Surrogate-model predictions

ML-r2SCAN predicts that Sb(i)(+1) in zinc-blende AlAs has a migration barrier of 0.97 eV.

ML-HSE06 gives the Se_S-Cu_i pair in tungstenite (WS2) (P63/mmc) (remark: shallow levels aren't counted) an energy of the 0/-1 transition below the conduction band bottom of 0.07 eV.